Estimated by a model fitted to DFT

tetragonal BaSrTi2O6(110) [perovskite (100)]/orthorhombic AlInN2(100) [wurtzite (11-20)] interface
functional: surrogate r2SCAN+rVV10
work of separation: 2.7 J/m²